{"compound": "In0.5625Ga0.4375As/In0.1875Al0.8125As0.875Sb0.125 on InP(001)", "method": "ML-HSE06 with spin–orbit coupling", "remark": "this method failed a lab check", "electron barrier from the first layer into the second [eV]": 0.85}
{"compound": "Sr6Ca6AgIrAu2", "space_group": "R-3m", "method": "ML-r2SCAN", "shear modulus [GPa]": 11.4}